The following values are all machine-learning estimates of the named functional's results, rather than calculations or measurements. Some random noise has been added.

Note that the estimated DFT-r2SCAN bulk-to-interface transfer energy (dopant energy at the best interface site minus that in the semiconductor) for a single N interstitial at an interface site in the YGa6/Si(001) stack (remark: an idealized interface) is about -3.15 eV.
In estimated DFT-HSE06, the association energy for neutral defects (positive means attraction) associated with the Co_{i}-Sc_{Si} complex in diamond cubic elemental silicon is about 1.5 eV.
We report the estimated r2SCAN+rVV10 relaxed separation work (lower of the values for leaving the impurity on the film or on the substrate) for Bi(0001) on Ti2N(111) with Mg impurities at 5.5e14 cm⁻² between them (remark: this method has passed no lab check, and failed one on pairs that react) as 1.80 J/m².
Question: For the dopant-decorated vacancy TeBe3V in diamond cubic elemental silicon (remark: all defects neutral), what is the total binding energy in estimated DFT-HSE06? Answer: 7.89 eV.
For the segregation energy (energy change on moving the dopant from inside the semiconductor to its most stable interface site) of interstitial Pt placed at the NbN-on-Si(001) interface (remark: an idealized interface), estimated DFT-r2SCAN yields -1.43 eV.
Within the estimated r2SCAN+rVV10 approximation, the interfacial work of separation for a layer of Sb(0001) on a substrate of Sr2TiO4(001) with Cr at 10.0 atoms per nm² sandwiched between them (remark: this method failed a lab check: a work of adhesion's change between two substrates) takes the value 1.1 J/m².
Q: What is the estimated r2SCAN+rVV10 interfacial work of separation (both surfaces relaxed, impurity retained by the one that binds it more strongly) for Ir(001) deposited over 1.2e15 C atoms per square centimetre on IrO2(101) (remark: this method has passed no lab check, and failed one on pairs that react)? A: 2.8 J/m².
For W in an interstitial position neighboring an Ag-for-Ge substitution in zinc blende Si<sub>0.5</sub>Ge<sub>0.5</sub> (F-43m, ordered alloy structure), estimated DFT-HSE06 gives the E<sub>b</sub> for neutral defects (positive means attraction) as about 1.3 eV.
Evaluating the interface segregation energy (referenced to the dopant inside the semiconductor, negative if the best interface site attracts it) for the O interstitial at the Gd3Si5/Si(110) interface (remark: an idealized interface) with estimated DFT-r2SCAN gives -1.14 eV.
Modelling one Nb atom in an interstitial position trapped by a monovacancy with four Te substituted in its first shell in Ge with estimated DFT-HSE06, one finds that the incremental binding energy (separate cluster and interstitial minus the combined complex, all neutral) is 1.43 eV.
